{"compound": "CdSnP2(211) surface", "space_group": "I-42d, tetragonal", "method": "ML-r2SCAN+rVV10", "specific surface energy [J/m^2]": 0.87}
{"compound": "KDySe2", "space_group": "R-3m, rhombohedral", "system": "point defect K_i", "method": "ML-HSE", "remark": "further charges may be stable; 4f levels left out", "(1+/0) level relative to the valence band maximum [eV]": 2.71}
{"compound": "Zn3Mo2O9", "space_group": "P21/m, monoclinic", "system": "point defect Li_Zn", "method": "ML-HSE", "remark": "further charges may be stable", "(0/1-) level relative to the valence band maximum [eV]": 0.60}
{"compound": "SiC4H8Br4(102) surface", "space_group": "P21/m, monoclinic", "system": "from the bulk band edges", "method": "ML-r2SCAN+rVV10", "ionisation energy [eV]": 6.54}